# Values estimated by a neural network for known or invented materials

Within ML-r2SCAN+rVV10, a-Y2O3-SiO2-Al2O3 (39.7 mol% Y2O3 and 19 mol% Al2O3, balance SiO2) (remark: a learned potential made the glass) is found to have an energy of formation ΔEf of -3.5 eV per atom. Y6AlZnC2 (space group Pm-3m) was studied in ML-r2SCAN, quasi-harmonic to first order, where its r2SCAN-calculated average linear thermal expansivity at T = 300 K equals 8 ppm/°C.